# Predictions of a model fitted to DFT for known or invented materials

hexagonal MoP(10-10)/β-TeO3(10-11) was studied in ML-r2SCAN+rVV10 (remark: this method failed a lab check), where its interfacial work of separation equals 2.67 J/m2.